Note: every value here is a machine-learned estimate of the named method's result; none was calculated or measured. Some random noise has been added.

Next is a cluster of one P and three Sb substituted next to a vacancy in germanium (remark: all defects neutral), where ML-predicted HSE06 puts the cumulative binding energy at 5.7 eV.
The value we adopt for the ML-predicted HSE06 E_bind (neutral pair from neutral constituents, > 0 is attractive) of the Ge_{Mo}-V_{Mo} associate in 2H-molybdenum disulfide is 0.9 eV.
Property: segregation energy; system: interstitial Ti located at the Si(111)/Fe3Si boundary (remark: an idealized interface); ML-predicted r2SCAN value: about -3.8 eV.
Q: What is the ML-predicted HSE06 trapping energy (energy released when the neutral cluster binds one more neutral interstitial) for the complex formed when one S atom in an interstitial position joins a complex of one vacancy and four S on adjoining lattice sites in germanium? A: 1.87 eV.
Checked the ML-predicted HSE06 Eb for neutral defects (isolated defects minus complex) for gallium on a lattice site paired with tantalum on a lattice site in diamond-cubic Ge (Fd-3m, cubic) and got 0.5 eV.
With exchange and correlation described by ML-predicted r²SCAN+rVV10, the relaxed work of separation (impurity left on the energetically preferred surface) for a layer of Cu(111) on a substrate of Ga2O3(100) (β-gallia structure) with B at 1/3 monolayer coverage sandwiched between them (remark: this method failed a lab check: a work of adhesion's change between two substrates) is 1.31 J m-2.
